Estimates, from a fitted model

# ML-estimated optical dielectric constant; ML-estimated volume modulus [GPa]; ML-estimated Youngs modulus [gigapascals]
Na0.8Pt1.6S1.88O0.12, 8.0 56 43.3
K0.25Tl0.75F, 3.5 23.5 24.8
Fe4P12Se, 18 141 289
Sr3P2, 7.3 41.6 54
Sn2BH3F10, 2.4 19.1 24.8
Sn2Sb2O4Se, 8 55 71
Pr2FeS4, 8 77 87
TbMgO3, 3.9 158 215
Na3Gd2F9, 2.1 63 76
CsNa3F4, 1.9 37.5 52
Bi(InO2)3, 4.8 148 152
Rb10Fe6Pb2N6O25, 3.4 39.5 43.0
GdSc3Ge6N12, 5.7 166 222
perovskite InCoO3 (Pnma, No. 62), 6.0 207 222
KAlSe2, 4.1 21.9 26.3
Cs4AlAg15Se11, 6.8 35.3 30.3
Tb2CuO4, 5.9 147 182
MgGeP2, 8 71 87
Al1.6Co0.4O3, 3.4 237 351
Ga0.15In0.85P (F-43m, No. 216), 9 71 90
Br9Ga2H3, 3.1 8.0 11.6
CdSb2, 17 34.4 42.6
N1.96Ti0.04, 1.9 3.73 6.0
Sr2Mg2Ga12O22, 3.0 108 112
Eu2Te4Se11, 13 28.8 35.0
Rb4TlAg2I7, 3.8 13.4 17.2
AgWCl7, 4.6 16.8 20.0
HfTa2O7, 4.9 174 241
BiAlS3, 7.8 37.8 49.2
RbAsS2, 4.4 14.4 18.9
Zn0.9Mn0.1Te, 7.4 47.9 56
RbNiMo2O8 (P-3m1, No. 164), 3.4 29.4 44.7